CaCl2·H2O in Pnma by ML-DFT-r2SCAN (remark: without LO-TO splitting) → highest Γ-point phonon frequency 3740 1/cm
Ca2YTaO6 in P2/m by ML-DFT-r2SCAN → electron effective mass m* 1.02 m₀
BaSi/BAs(110) contact by ML-DFT-r2SCAN → areal energy density of the interface -0.19 J m⁻²
Be2Ti5Fe3 in #166 by ML-DFT-r2SCAN → intrinsic resistivity at 300 K 40.0 μΩ cm